Estimates from a network trained on simulations for known or invented materials.

We ran ML-r2SCAN with HSE06 band edges on P on Si's site in Cu2SiSeS2 in Imm2 (remark: further charges may be stable) and found that its (0/+1) charge transition level below the CBM is 0.81 eV.